Estimates, from a fitted model

# ML-estimated room-temperature thermal conductivity [W/mK]
K3NbSe4 [I-43m, no. 217], 0.9
ErC6I9, 1.1
Cu3NbS3.71Se0.29, 3.2
NaTlFe2S5, 2.0
Zr2Y2Se2O5, 3.1
TmMn11Pt [I4/mmm], 5.5
Cl2Ge, 1.6
Zn0.365Ga0.453S0.99Te0.01, 3.9